Values estimated by a neural network:

Calculations on SrGaIn6 in P4/mmm with ML-r2SCAN yield a mean ε2 over 800–2500 nm (interband only, no Drude term) of 45.2.

With ML-r2SCAN, we obtain for intermetallic LaHfPd8Co2 in P6/mmm a mean ε2 over 800–2500 nm (interband only, no Drude term) of 41.5.

With ML-r2SCAN, we obtain for TaGe9Al2 in P4/mmm a mean ε2 over 800–2500 nm (interband only, no Drude term) of 40.6.

Calculations on Fe2Si3Ge3 in P3m1 with ML-r2SCAN yield a mean ε2 over 800–2500 nm (interband only, no Drude term) of 23.1.

With ML-r2SCAN, we obtain for calcium cobalt nickel boride (Ca2Co3Ni2B4) in Fmmm a mean ε2 over 800–2500 nm (interband only, no Drude term) of 30.2.

Calculations on intermetallic Ni12Cu3Pd in P4/mmm with ML-r2SCAN yield a mean ε2 over 800–2500 nm (interband only, no Drude term) of 40.4.

With ML-r2SCAN, we obtain for LaCu2GeMn in P2_1/m a mean ε2 over 800–2500 nm (interband only, no Drude term) of 30.7.

Calculations on intermetallic Mg4Mn9Be3 in P-6m2 with ML-r2SCAN yield a mean ε2 over 800–2500 nm (interband only, no Drude term) of 44.7.

With ML-r2SCAN, we obtain for intermetallic Ni13Pt3 in Amm2 a mean ε2 over 800–2500 nm (interband only, no Drude term) of 44.4.

Calculations on calcium copper fluoride (CaCuF6) in R-3m with ML-r2SCAN yield a mean ε2 over 800–2500 nm (interband only, no Drude term) of 0.1.

Calculations on ReAgOs6 in P4/mmm with ML-r2SCAN yield a mean ε2 over 800–2500 nm (interband only, no Drude term) of 71.7.

With ML-r2SCAN+U, we obtain for FeZn2Mn2MgS12 in I-4m2 a mean ε2 over 800–2500 nm (interband only, no Drude term) of 8.1.

Calculations on intermetallic NbCuZn6 in P4/mmm with ML-r2SCAN yield a mean ε2 over 800–2500 nm (interband only, no Drude term) of 28.0.

Calculations on intermetallic RhIr4Al5 in P4/mmm with ML-r2SCAN yield a mean ε2 over 800–2500 nm (interband only, no Drude term) of 25.9.

With ML-r2SCAN, we obtain for intermetallic V3Rh in Fm-3m a mean ε2 over 800–2500 nm (interband only, no Drude term) of 74.2.

With ML-r2SCAN, we obtain for Y8Mg4IrPd2Rh2 in Pbam a mean ε2 over 800–2500 nm (interband only, no Drude term) of 38.6.

With ML-r2SCAN, we obtain for lanthanum rhodium zinc germanide (La2Rh3ZnGe4) in P-4m2 a mean ε2 over 800–2500 nm (interband only, no Drude term) of 36.7.

Calculations on intermetallic HfZrCuAu in Cm with ML-r2SCAN yield a mean ε2 over 800–2500 nm (interband only, no Drude term) of 28.1.

Calculations on tantalum osmium carbide (TaOsC) in P3 with ML-r2SCAN yield a mean ε2 over 800–2500 nm (interband only, no Drude term) of 32.6.

With ML-r2SCAN, we obtain for Ge3Pd7 in C2/m a mean ε2 over 800–2500 nm (interband only, no Drude term) of 40.4.

Calculations on intermetallic W2Fe9Ag in P4/mmm with ML-r2SCAN yield a mean ε2 over 800–2500 nm (interband only, no Drude term) of 54.6.

Calculations on Ca2Au2Sb3 in C2/m with ML-r2SCAN yield a mean ε2 over 800–2500 nm (interband only, no Drude term) of 28.4.

Calculations on intermetallic NbPd9Cu2 in P4/mmm with ML-r2SCAN yield a mean ε2 over 800–2500 nm (interband only, no Drude term) of 58.4.

With ML-r2SCAN, we obtain for scandium aluminum telluride (Sc2AlTe4) in Cmcm a mean ε2 over 800–2500 nm (interband only, no Drude term) of 4.9.

With ML-r2SCAN, we obtain for TiNbSiZn in P-6m2 a mean ε2 over 800–2500 nm (interband only, no Drude term) of 32.8.

Calculations on V6OAs in P-31c with ML-r2SCAN yield a mean ε2 over 800–2500 nm (interband only, no Drude term) of 50.5.

With ML-r2SCAN+rVV10, we obtain for intermetallic Ca2NdBi5 in I4/mmm a mean ε2 over 800–2500 nm (interband only, no Drude term) of 36.2.

Calculations on TeNiGa2 in Pnma with ML-r2SCAN yield a mean ε2 over 800–2500 nm (interband only, no Drude term) of 28.2.

With ML-r2SCAN, we obtain for Y3AlGa2Ir2Rh4 in I41/amd a mean ε2 over 800–2500 nm (interband only, no Drude term) of 36.1.

Calculations on intermetallic CrNi2Ir in I-4m2 with ML-r2SCAN yield a mean ε2 over 800–2500 nm (interband only, no Drude term) of 59.5.

With ML-r2SCAN, we obtain for Y2Pd4AuSn3 in R-3 a mean ε2 over 800–2500 nm (interband only, no Drude term) of 35.5.

With ML-r2SCAN, we obtain for SiHfGa in P6_3/mmc a mean ε2 over 800–2500 nm (interband only, no Drude term) of 29.0.